In place of calculations or measurements, all entries below give a machine-learned model's estimate of what the named method would yield. Some random noise has been added.

The entry for the Zn(0001)/AlF3(01-12) (rhombohedral trifluoride type) junction incorporating H at an areal density of 12.5 nm^-2 (remark: this method failed a lab check: a work of adhesion's change between two substrates) records the ML-estimated r2SCAN+rVV10 relaxed interfacial work of separation as 0.21 J m-2.
The short answer is that the ML-estimated hybrid DFT (HSE06) association energy for neutral defects (positive = bound) for Br on O's site next to Zn on Ga's site in β-Ga2O3 (C2/m) is 3.9 eV.
As for the Cd(0001)-on-B-ended ZrB2(0001) (aluminium diboride type) interface carrying an amount of O equivalent to 0.92 ML (remark: this method has passed no lab check, and failed one on pairs that react), the relaxed separation work with ML-estimated r2SCAN+rVV10 comes out at 0.7 J m-2.
With exchange and correlation described by ML-estimated DFT (r2SCAN), the dopant segregation energy for the Ca (fcc)/Si(001) interface with an interstitial vanadium atom (remark: an idealized interface) is -1.9 eV.
